# Neural-network predictions for materials that may not exist (not calculations)

Q: What does ML-r²SCAN give for La5AuS8 in I-4?
A: The B_0 is 70 GPa.

Q: What does ML-r2SCAN+rVV10 with HSE06 band edges give for the tetragonal LaOCl(001)/monoclinic V2O5(001) heterojunction?
A: The valence-band edge of LaOCl above that of V2O5 is 1.76 eV.

Q: What does ML-r2SCAN+rVV10 with HSE06 band edges give for the cation-ordered rock-salt Li3NbO4(110)/orthorhombic YF3(010) heterojunction?
A: The valence-band edge of Li3NbO4 above that of YF3 is 2.92 eV.

Q: What does ML-HSE06 give for a native phosphorus interstitial in zinc silicon diphosphide in I-42d (remark: further charges may be stable)?
A: The trap level E_t − E_v (0/-1) is 1.35 eV.

Q: What does ML-r²SCAN give for BaIr in Cmcm?
A: The room-temperature resistivity is 38.1 μΩ-cm.

Q: What does ML-r²SCAN give for a crystalline RuTi gate electrode on Al2O3, with 4.5 O/nm² at the interface (remark: a learned potential made the glass)?
A: The unrelaxed work of adhesion is 3.01 J m⁻².

Task: estimate the ML-HSE06 result for KPS in R-3.
Answer: estimated bandgap energy 2.77 eV

Task: estimate the ML-vdW-DF-cx result for CaV4S8 in F-43m.
Answer: E_f -1.08 eV per atom

Q: What does ML-r²SCAN give for a single molybdenum impurity atom in bcc zinc metal?
A: The E_sol relative to the pure solute element is 1.20 eV.

Task: estimate the ML-r²SCAN result for RaLa2O4 in Pnma.
Answer: average linear thermal expansion coefficient at 300 K 11.8 ×10⁻⁶ K⁻¹

Task: estimate the ML-r²SCAN result for Tm2Ga6Co3Ni3 in Pmmn.
Answer: E_f -0.47 eV per atom

Task: estimate the ML-r²SCAN result for Ni3Mg2Si2 in R-3m.
Answer: room-temperature resistivity 7.9 μΩ-cm